Estimates, from a fitted model

# ML-estimated modulus of elasticity [GPa]; ML-estimated thermal conductivity k [W/(m K)]; ML-estimated ΔH_f [eV/atom]; ML-estimated Debye temperature θ_D [K]; ML-estimated incompressibility [GPa]
Re0.64W0.36C: 593 36.5 -0.11 580 420
Ir0.873Sn0.097Te2: 107 2.41 -0.36 220 90
Nb1.39Zr1.61: 59 15.2 -0.05 190 120
FeCuPd: 149 70 -0.09 320 150
FSi2: 77 11.3 -1.1 430 44
C0.85Ge0.15: 680 297 0.31 1300 300
Pm-3m GdRh3C0.8B0.2: 183 6.7 -0.58 320 190
NdMn1.6Co0.4Si2: 179 7.2 -0.62 420 110
Ta0.6Nb0.4C: 502 48.7 -0.75 650 330
Im-3 ZrC10: 344 43.9 0.08 850 180
Ni7.76CoPd0.24: 220 124 -0.03 450 190
LaGe9B6: 170 15.5 -0.13 420 110
FV4CN4: 285 7.5 -1.2 650 210
Hf3Si0.7Ge0.3C2: 306 24.1 -1.0 440 190
R-3 Sr6Fe2HN6: 86 2.36 -0.8 330 74
Ag0.88Mn0.12: 86 81 0.02 220 90
Cr0.7Ta0.3: 262 27.0 -0.07 430 240
Fm-3m Ti0.54Ta0.22V0.24C0.92Si0.08: 439 16.0 -0.8 700 250
P63/mmc W2AlN: 302 21.7 -0.32 390 270
P4/mbm CdTb2Si2: 144 15.6 -0.72 340 90
Hf0.16Ta0.84C0.94: 505 34.6 -0.8 580 330
Pm-3n Na4Ge23: 72 10.5 -0.02 280 59
Cmmm RuRh5: 382 114 0.01 480 270
MgW3S7: 117 7.0 -0.9 310 90